These calculated values have been blurred a little, so none is exact

{"compound": "Si2N2O", "system": "Ge in interstitial configuration in the +2 charge state, orthorhombic", "method": "approximate r2SCAN", "kinetic barrier to long-range diffusion (along [0 0 1]) [eV]": 0.61}
{"compound": "4H-SiC", "space_group": "P63mc", "system": "complex of an O atom occupying a C site and a H atom at an interstitial site", "method": "approximate HSE06", "E_B (neutral) [eV]": 2.7}
{"compound": "monoclinic ZrO2", "system": "C on the O sublattice next to Sr on the Zr sublattice", "method": "approximate HSE06", "energy of the -2/-4 transition above the valence band top [eV]": 4.08}
{"compound": "silicon", "system": "antimony atom occupying a silicon site beside bismuth replacing a silicon atom", "method": "approximate HSE06", "binding energy (positive if they attract) (Bi_Si(0) + Sb_Si(+1) + e⁻ → Bi_Si–Sb_Si(0)) [eV]": -0.43}
{"compound": "hafnon, HfSiO4", "system": "P_Si-P_Si pair", "method": "approximate HSE06", "remark": "some electrons of P_Si–P_Si(-4) may be the host's own; P_Si–P_Si(-4) may not be converged", "charge transition level (-2/-4) below the conduction band minimum [eV]": 0.67}
{"compound": "HfZrO4", "space_group": "Pc", "system": "Zr vacancy, an ordered alloy", "method": "approximate HSE06", "remark": "v_Zr can rearrange into a lower defect", "-2/-4 thermodynamic level (from VBM) [eV]": 2.12}
{"compound": "monoclinic HfO2", "system": "Ti at a site normally held by Hf directly beside Sc at a site normally held by Hf", "method": "approximate HSE06", "remark": "the host may rearrange around Sc_Hf(+1)", "binding energy with the Fermi level at the host's own trapped hole's level [eV]": -0.08}
{"compound": "θ-Al2O3", "system": "nearest-neighbour pair of an extra H atom between lattice sites and an empty O lattice site", "method": "approximate HSE06", "binding energy (positive if they attract) (between neutral defects) [eV]": 2.09}